A fitted model's guesses for real and hypothetical materials (not simulated directly):

According to ML-r²SCAN+rVV10 with HSE06 band edges, Al on the Si site (Al_Si) in orthorhombic CaAg₂SiSe₄ [I222] (in the growth environment that most promotes this defect) (remark: further charges may be stable) has a midgap formation energy of -0.77 eV. At the ML-r2SCAN meta-GGA level, an YCu₂/In₂AsP(001) Schottky contact shows an interface energy of -1.07 J m-2. According to ML-r²SCAN+rVV10, amorphous Nb38Si34Ta28 oxide (remark: a learned potential made the glass) has an E-modulus of 68 GPa. According to ML-r2SCAN meta-GGA, In2Ir4SnGe3 [P-4m2] has a free-carrier plasma frequency of 4.03 eV.